Estimates, from a fitted model

Columns: ML-estimated dielectric constant; ML-estimated band gap [electronvolts]; ML-estimated Debye temperature Θ_D [kelvin]; ML-estimated thermal conductivity [W/(m K)]
Cs₃Lu(PO₄)₂: 9.0 6.96 280 1.3
LuO₄Sb: 13.9 4.20 410 5.2